At the ML-r2SCAN meta-GGA level, InTi$_{4}$N$_{4}$ in I4/m shows an incompressibility of 199 GPa.
According to ML-r2SCAN+rVV10, La$_{5}$Lu$_{3}$Sc$_{2}$O$_{15}$ in P2$_{1}$ has an incompressibility of 151 GPa.
According to ML-r2SCAN+rVV10, HfOTe in P4/nmm has an incompressibility of 56 GPa.
At the ML-r2SCAN meta-GGA level, Y3Mg2Pd2CuZn in Amm2 shows an incompressibility of 78 GPa.
According to ML-r2SCAN meta-GGA, Mg14Sc7Au15 in P21/m has an incompressibility of 82 GPa.
According to ML-DFT (PBEsol), La3Ni2P3 in Cmcm has an incompressibility of 95 GPa.
At the ML-r2SCAN meta-GGA level, Sr$_{2}$W$_{2}$Al in Immm shows an incompressibility of 58 GPa.
At the ML-r2SCAN+U level, Ba2CuMoO6 in Cmc21 shows an incompressibility of 90 GPa.
According to ML-r2SCAN+rVV10, K$_{2}$Si$_{2}$Ag$_{4}$Sn$_{2}$Se$_{9}$ in P2$_{1}$/c has an incompressibility of 28.1 GPa.
According to ML-r2SCAN+rVV10, Ag$_{2}$PtMoTe$_{6}$ in P3 has an incompressibility of 40.3 GPa.
According to ML-r2SCAN meta-GGA, Ca$_{2}$GaAl$_{3}$ in C2/m has an incompressibility of 55 GPa.
According to ML-r2SCAN meta-GGA, Ba$_{2}$Mg$_{2}$As$_{2}$Se in R-3m has an incompressibility of 45.0 GPa.
According to ML-r2SCAN meta-GGA, Ca$_{2}$ZrTiN$_{4}$ in P1 has an incompressibility of 137 GPa.
At the ML-r2SCAN+rVV10 level, C$_{4}$H$_{11}$Br$_{2}$N in Pmmn shows an incompressibility of 12.5 GPa.
According to ML-r2SCAN meta-GGA, Ag$_{2}$In$_{2}$P in P-31m has an incompressibility of 63 GPa.
At the ML-r2SCAN+U level, P17O24 in R-3 shows an incompressibility of 16.1 GPa.
At the ML-r2SCAN+rVV10 level, Co$_{3}$PdTe$_{8}$ in C2/m shows an incompressibility of 55 GPa.
At the ML-r2SCAN meta-GGA level, GaCu$_{3}$Mg$_{4}$ in P4/mmm shows an incompressibility of 74 GPa.
According to ML-r2SCAN meta-GGA, MgCo$_{3}$O$_{9}$ in C2/c has an incompressibility of 90 GPa.
According to ML-r2SCAN+rVV10, C$_{8}$H$_{9}$F$_{8}$O$_{4}$NiSe in C2/c has an incompressibility of 17.1 GPa.
According to ML-r2SCAN+rVV10, C10H6AuN3S in #2 has an incompressibility of 13.4 GPa.
According to ML-r2SCAN+rVV10, La$_{2}$CeEr$_{3}$As$_{6}$ in P4/mmm has an incompressibility of 79 GPa.
At the ML-r2SCAN+rVV10 level, F$_{3}$V$_{2}$O$_{4}$ in P-3m1 shows an incompressibility of 46.7 GPa.
At the ML-r2SCAN meta-GGA level, MgLuCuAu in F-43m shows an incompressibility of 93 GPa.